tetragonal Co2GeS4 (space group I-42m)
functional: ML-r2SCAN
bulk modulus: 45.4 GPa

tetragonal Ba4SrCa15 (space group P4/mmm)
functional: ML-r2SCAN
bulk modulus: 14.1 GPa

RbNb2GeS3 (space group C2/m)
functional: ML-r2SCAN+rVV10
bulk modulus: 57 GPa

orthorhombic Mg2Ga6Ge (space group Immm)
functional: ML-r2SCAN
bulk modulus: 57 GPa